Surrogate-model predictions for materials that may not exist:

Zn3Ca2SrGe3 (P63/mmc, hexagonal) was studied in ML-r2SCAN meta-GGA, where its bulk modulus equals 55 GPa.
Within ML-r2SCAN meta-GGA, amorphous Si96Zn4 oxide (remark: a learned potential made the glass) is found to have a static dielectric constant of 3.93.